Learned estimates of DFT results for real and hypothetical materials (not calculations)

We ran ML-r2SCAN with hybrid band edges on the 1L molybdenum disulfide/amorphous GaTbO3 interface (remark: a learned potential made the glass; this method failed a lab check; 4f levels left out) and found that its electron barrier is 2.17 eV. When the 4H-SiC/amorphous Si2Nb2O9 interface is calculated with ML-r2SCAN with hybrid band edges (remark: a learned potential made the glass; this method failed a lab check), the electron barrier is 0.45 eV. We ran ML-r2SCAN with hybrid band edges on the germanium/amorphous Sc0.8Si0.2O1.16N0.29 interface (remark: a learned potential made the glass; this method failed a lab check) and found that its electron barrier is 2.51 eV. We ran ML-r2SCAN with hybrid band edges on the InAlAs2/amorphous Y0.8Zr0.2O1.6 interface (remark: a learned potential made the glass; this method failed a lab check) and found that its electron barrier is 1.71 eV. We ran ML-r2SCAN with hybrid band edges on the gallium nitride/amorphous Al0.8Ca0.2O1.2N0.13 interface (remark: a learned potential made the glass; this method failed a lab check) and found that its electron barrier is 2.17 eV. We ran ML-r2SCAN with hybrid band edges on the 4H-SiC/amorphous N0.8Ti0.2O2.4 interface (remark: a learned potential made the glass; this method failed a lab check) and found that its electron barrier is 1.35 eV. We ran ML-r2SCAN with hybrid band edges on the 1L molybdenum diselenide/amorphous Sc0.7Zr0.3O1.65 interface (remark: a learned potential made the glass; this method failed a lab check) and found that its electron barrier is 2.11 eV. When the indium antimonide/amorphous Ti0.6P0.4O2.2 interface is calculated with ML-r2SCAN with hybrid band edges (remark: a learned potential made the glass; this method failed a lab check), the electron barrier is 2.18 eV. When the Si3Ge/amorphous Sm2Sr2O5 interface is calculated with ML-r2SCAN with hybrid band edges (remark: a learned potential made the glass; this method failed a lab check; 4f levels left out), the electron barrier is 1.40 eV. We ran ML-r2SCAN with hybrid band edges on the silicon/amorphous Ta0.8Nb0.2O2.5 interface (remark: a learned potential made the glass; this method failed a lab check) and found that its electron barrier is 0.45 eV. We ran ML-r2SCAN with hybrid band edges on the 4H-SiC/amorphous P0.5Ta0.5O1.37Ho0.59 interface (remark: a learned potential made the glass; this method failed a lab check; 4f levels left out) and found that its electron barrier is 0.03 eV. We ran ML-r2SCAN with hybrid band edges on the silicon/amorphous Be0.8Hf0.2O1.2 interface (remark: a learned potential made the glass; this method failed a lab check) and found that its electron barrier is 2.24 eV. We ran ML-r2SCAN with hybrid band edges on the 1L tungsten disulfide/amorphous Nb0.9Ti0.1O2.45 interface (remark: a learned potential made the glass; this method failed a lab check) and found that its electron barrier is -0.08 eV. When the 1L molybdenum disulfide/amorphous Al0.8La0.2O1.5 interface is calculated with ML-r2SCAN with hybrid band edges (remark: a learned potential made the glass; this method failed a lab check), the electron barrier is 2.84 eV. When amorphous Sn0.8Zr0.2O2 on 4H-SiC is calculated with ML-r2SCAN with hybrid band edges (remark: a learned potential made the glass; this method failed a lab check), the electron barrier is -1.57 eV. We ran ML-r2SCAN with hybrid band edges on amorphous Ta0.6Al0.4O2.1 on GaN (remark: a learned potential made the glass; this method failed a lab check) and found that its electron barrier is 1.77 eV. We ran ML-r2SCAN with hybrid band edges on the gallium nitride/amorphous Be0.7Ta0.3O1.45 interface (remark: a learned potential made the glass; this method failed a lab check) and found that its electron barrier is 1.92 eV. When amorphous Sc0.8Nb0.2O1.7 on monolayer MoS2 is calculated with ML-r2SCAN with hybrid band edges (remark: a learned potential made the glass; this method failed a lab check), the electron barrier is 2.00 eV. We ran ML-r2SCAN with hybrid band edges on the 1L tungsten diselenide/amorphous Be0.7Y0.3O1.15 interface (remark: a learned potential made the glass; this method failed a lab check) and found that its electron barrier is 2.89 eV. When the 1L molybdenum ditelluride/amorphous Tm0.7Y0.3O1.5 interface is calculated with ML-r2SCAN with hybrid band edges (remark: a learned potential made the glass; this method failed a lab check; 4f levels left out), the electron barrier is 2.74 eV. When amorphous La0.9Sn0.1O1.13N0.28 on GaN is calculated with ML-r2SCAN with hybrid band edges (remark: a learned potential made the glass; this method failed a lab check), the electron barrier is 0.79 eV. When the Ge7Sn/amorphous Zr0.9Be0.1O1.9 interface is calculated with ML-r2SCAN with hybrid band edges (remark: a learned potential made the glass; this method failed a lab check), the electron barrier is 2.59 eV. When the 1L molybdenum disulfide/amorphous Al0.8Ge0.2O1.16N0.29 interface is calculated with ML-r2SCAN with hybrid band edges (remark: a learned potential made the glass; this method failed a lab check), the electron barrier is 1.56 eV. When the gallium nitride/amorphous Ge0.6Al0.4O1.1N0.47 interface is calculated with ML-r2SCAN with hybrid band edges (remark: a learned potential made the glass; this method failed a lab check), the electron barrier is 1.24 eV. When the SiGe3/amorphous Sc2Zr2O7 interface is calculated with ML-r2SCAN with hybrid band edges (remark: a learned potential made the glass; this method failed a lab check), the electron barrier is 2.06 eV. When the gallium nitride/amorphous Mg0.8Sc0.2O0.94N0.1 interface is calculated with ML-r2SCAN with hybrid band edges (remark: a learned potential made the glass; this method failed a lab check), the electron barrier is 0.88 eV. When amorphous GeO2 on GaN is calculated with ML-r2SCAN with hybrid band edges (remark: a learned potential made the glass; this method failed a lab check), the electron barrier is 0.94 eV. When the gallium arsenide/amorphous Ti0.8Sc0.2S1.9 interface is calculated with ML-r2SCAN with hybrid band edges (remark: a learned potential made the glass; this method failed a lab check), the electron barrier is 0.66 eV. When amorphous Sc0.9Sr0.1O1.45 on Si is calculated with ML-r2SCAN with hybrid band edges (remark: a learned potential made the glass; this method failed a lab check), the electron barrier is 1.63 eV. When the germanium/amorphous Be0.9Zr0.1O1.1 interface is calculated with ML-r2SCAN with hybrid band edges (remark: a learned potential made the glass; this method failed a lab check), the electron barrier is 3.60 eV. When amorphous Be0.5Si0.5O1.29N0.14 on GaN is calculated with ML-r2SCAN with hybrid band edges (remark: a learned potential made the glass; this method failed a lab check), the electron barrier is 3.69 eV. We ran ML-r2SCAN with hybrid band edges on amorphous Zn0.6Ta0.4O1.6 on 4H-SiC (remark: a learned potential made the glass; this method failed a lab check) and found that its electron barrier is 0.04 eV.